## Rb3CaLaSiP2O11 (space group P21, monoclinic)
ML-r²SCAN results
electron effective mass: 0.6 m_0

## Mn7Si3O14 (space group P21, monoclinic)
ML-r²SCAN+U results
electron effective mass: 15 m_0

## FrAcSe2 (space group R-3m, rhombohedral)
ML-r²SCAN+rVV10 results
electron effective mass: 0.5 m_0

## SrAg2SeS (space group I4cm, tetragonal)
ML-r²SCAN results
electron effective mass: 0.25 m_0